Machine-learning estimates, not calculations

Crystal  Method  Remark  Result
Pm-3m HfRu(111) on Fm-3m CoSi2(111)  ML-estimated r²SCAN+rVV10  -  work of separation (WoS) 4.23 J/m^2
orthorhombic Ni$_{3}$B(001) on a SiO$_{2}$(100) [P4$_{1}$2$_{1}$2] substrate  ML-estimated r²SCAN+rVV10  this method failed a lab check: work of separation  work of separation (WoS) 2.47 J/m^2
P63mc MoN(11-20) on Fm-3m PrH2(110)  ML-estimated r²SCAN+rVV10  -  work of separation (WoS) 2.51 J/m^2
hexagonal ZrNi$_{3}$(10-10) on a tetragonal Nb$_{3}$B$_{2}$(111) substrate  ML-estimated r²SCAN+rVV10  -  work of separation (WoS) 5.09 J/m^2
marcasite-type NiSb$_{2}$(010) on an A15 Nb$_{3}$Te(110) substrate  ML-estimated r²SCAN+rVV10  -  work of separation (WoS) 2.97 J/m^2
F-43m SiC(100) on P63mc CdS(11-20)  ML-estimated r²SCAN+rVV10  -  work of separation (WoS) 2 J/m^2
P63/mmc La(0001) on Fd-3m Si(111)  ML-estimated r²SCAN+rVV10  this method failed a lab check: work of separation  work of separation (WoS) 3.35 J/m^2
Pm-3m TmTl(110) on Fd-3m LuRh2(111)  ML-estimated r²SCAN+rVV10  -  work of separation (WoS) 3.32 J/m^2
orthorhombic BaAg$_{2}$(011) on a hexagonal Ru$_{2}$B$_{3}$(10-10) substrate  ML-estimated r²SCAN+rVV10  -  work of separation (WoS) 1.91 J/m^2
Pd(001) deposited on zinc blende-structured SiC(110)  ML-estimated r²SCAN+rVV10  this method failed its lab check  interfacial cleavage energy 3.63 J/m^2
cubic HoTe(100) on a cubic ErSb(100) substrate  ML-estimated r²SCAN+rVV10  -  work of separation (WoS) 1.43 J/m^2
Ibam Ti6Ge5(011) on Fm-3m Ir(111)  ML-estimated r²SCAN+rVV10  -  work of separation (WoS) 4.82 J/m^2
Ag(001) deposited on NiGe(210)  ML-estimated r²SCAN+rVV10  this method has passed no lab check, and failed one on pairs that react  interfacial cleavage energy 1.88 J/m^2
P-3m1 TiS2(0001) on Fm-3m CaS(100)  ML-estimated r²SCAN+rVV10  -  work of separation (WoS) 0.37 J/m^2
tetragonal Ir$_{3}$Si(110) on an α-W(110) substrate  ML-estimated r²SCAN+rVV10  -  work of separation (WoS) 6.73 J/m^2
TaN(10-11) [P-62m] on a cubic GaN(110) substrate  ML-estimated r²SCAN+rVV10  this method failed a lab check: work of separation  work of separation (WoS) 2 J/m^2
P63/mmc Co(10-10) on Pm-3m MgAg(100)  ML-estimated r²SCAN+rVV10  -  work of separation (WoS) 2.72 J/m^2
cubic MgAl$_{2}$O$_{4}$(110) on an orthorhombic InS(100) substrate  ML-estimated r²SCAN+rVV10  -  work of separation (WoS) 0.57 J/m^2
hexagonal Zr$_{3}$Al$_{3}$C$_{5}$(0001) on a monoclinic TaAs$_{2}$(20-1) substrate  ML-estimated r²SCAN+rVV10  -  work of separation (WoS) 2.39 J/m^2
AgMg(110) deposited on K-terminated KMgF$_{3}$(001)  ML-estimated r²SCAN+rVV10  this method failed a lab check: a work of adhesion's change between two substrates  interfacial cleavage energy 0.32 J/m^2
Fm-3m Pt(100) on Fm-3m Rh2P(110)  ML-estimated r²SCAN+rVV10  -  work of separation (WoS) 3.92 J/m^2
tetragonal TiGa$_{3}$(101) on an orthorhombic V$_{6}$Si$_{5}$(010) substrate  ML-estimated r²SCAN+rVV10  -  work of separation (WoS) 3.34 J/m^2
monazite-type LaVO$_{4}$(001) on a tetragonal CuInS$_{2}$(101) substrate  ML-estimated r²SCAN+rVV10  -  work of separation (WoS) 0.6 J/m^2
Co(0001) deposited on C-terminated Ti$_{3}$AlC(111)  ML-estimated r²SCAN+rVV10  this method has passed no lab check, and failed one on pairs that react  interfacial cleavage energy 4.48 J/m^2